Neural-network predictions for known or invented materials.

## junction between SrHfO3 and BiSc0.75Al0.25O3, coherently strained to (001)-oriented Sr0.5Pb0.5TiO3
an ML model of a dielectric-dependent hybrid with spin–orbit coupling results
remark: this method failed a lab check
conduction-band edge of BiAl0.25Sc0.75O3 above that of SrHfO3: -1.60 eV

## junction between Ca0.5Ba0.5HfO3 and LaSc0.75Ga0.25O3, coherently strained to (001)-oriented Sr0.5Ca0.5HfO3
an ML model of a dielectric-dependent hybrid with spin–orbit coupling results
remark: this method failed a lab check
conduction-band edge of LaGa0.25Sc0.75O3 above that of Ba0.5Ca0.5HfO3: 0.89 eV

## junction between β-In0.5Al1.5O3 and β-Al0.25In0.25Ga1.5O3, coherently strained to (−201)-oriented β-Ga2O3
an ML model of a dielectric-dependent hybrid with spin–orbit coupling results
remark: this method failed a lab check
conduction-band edge of β-Al0.25In0.25Ga1.5O3 above that of β-Al1.5In0.5O3: -0.89 eV

## SrTiO3/BaGeO3 on BaZr0.25Ge0.75O3(001)
an ML model of a dielectric-dependent hybrid with spin–orbit coupling results
remark: this method failed a lab check
conduction-band edge of BaGeO3 above that of SrTiO3: -1.84 eV

## junction between β-Ga1.75Al0.25O3 and β-In0.5Al0.5GaO3, coherently strained to (−201)-oriented β-Al0.75Ga1.25O3
an ML model of a dielectric-dependent hybrid with spin–orbit coupling results
remark: this method failed a lab check
conduction-band edge of β-Al0.5In0.5GaO3 above that of β-Al0.25Ga1.75O3: -0.16 eV

## junction between Bi0.5La0.5ScO3 and NaSb0.5Ta0.5O3, coherently strained to (001)-oriented KNbO3
an ML model of a dielectric-dependent hybrid with spin–orbit coupling results
remark: this method failed a lab check
conduction-band edge of NaTa0.5Sb0.5O3 above that of La0.5Bi0.5ScO3: -0.26 eV

## junction between β-Al0.5In0.25Ga1.25O3 and β-Ga1.5Al0.5O3, coherently strained to (−201)-oriented β-AlGaO3
an ML model of a dielectric-dependent hybrid with spin–orbit coupling results
remark: this method failed a lab check
conduction-band edge of β-Al0.5Ga1.5O3 above that of β-Al0.5In0.25Ga1.25O3: 0.14 eV

## junction between β-Ga1.75In0.25O3 and β-Al0.75In0.5Ga0.75O3, coherently strained to (010)-oriented β-In0.5Ga1.5O3
an ML model of a dielectric-dependent hybrid with spin–orbit coupling results
remark: this method failed a lab check
conduction-band edge of β-Al0.75In0.5Ga0.75O3 above that of β-In0.25Ga1.75O3: 0.28 eV

## YLuO3/KTa0.5Nb0.5O3 on PbHfO3(001)
an ML model of a dielectric-dependent hybrid with spin–orbit coupling results
remark: this method failed a lab check
conduction-band edge of KTa0.5Nb0.5O3 above that of YLuO3: -3.28 eV

## junction between Ag0.5K0.5SbO3 and Pb0.5Sr0.5TiO3, coherently strained to (001)-oriented KNbO3
an ML model of a dielectric-dependent hybrid with spin–orbit coupling results
remark: this method failed a lab check
conduction-band edge of Sr0.5Pb0.5TiO3 above that of K0.5Ag0.5SbO3: 2.09 eV

## junction between KSb0.5Ta0.5O3 and LaScO3, coherently strained to (001)-oriented Sr0.5Pb0.5Hf0.75Sn0.25O3
an ML model of a dielectric-dependent hybrid with spin–orbit coupling results
remark: this method failed a lab check
conduction-band edge of LaScO3 above that of KTa0.5Sb0.5O3: 1.85 eV

## junction between β-Ga1.5In0.5O3 and β-Ga0.75Al1.25O3, coherently strained to (010)-oriented β-Al0.25In0.25Ga1.5O3
an ML model of a dielectric-dependent hybrid with spin–orbit coupling results
remark: this method failed a lab check
conduction-band edge of β-Al1.25Ga0.75O3 above that of β-In0.5Ga1.5O3: 1.67 eV

## junction between Pb0.5Ba0.5TiO3 and Ca0.5Ba0.5SnO3, coherently strained to (001)-oriented Sr0.5Ca0.5ZrO3
an ML model of a dielectric-dependent hybrid with spin–orbit coupling results
remark: this method failed a lab check
conduction-band edge of Ba0.5Ca0.5SnO3 above that of Ba0.5Pb0.5TiO3: -0.05 eV

## junction between β-AlGaO3 and β-In0.25Al0.75GaO3, coherently strained to (−201)-oriented β-Al0.25In0.5Ga1.25O3
an ML model of a dielectric-dependent hybrid with spin–orbit coupling results
remark: this method failed a lab check
conduction-band edge of β-Al0.75In0.25GaO3 above that of β-AlGaO3: -0.22 eV

## junction between LaY0.5Al0.5O3 and PbSnO3, coherently strained to (001)-oriented AgTaO3
an ML model of a dielectric-dependent hybrid with spin–orbit coupling results
remark: this method failed a lab check
conduction-band edge of PbSnO3 above that of LaAl0.5Y0.5O3: -3.03 eV

## junction between CaSn0.75Hf0.25O3 and SrSnO3, coherently strained to (001)-oriented PbHf0.5Ti0.5O3
an ML model of a dielectric-dependent hybrid with spin–orbit coupling results
remark: this method failed a lab check
conduction-band edge of SrSnO3 above that of CaHf0.25Sn0.75O3: -1.22 eV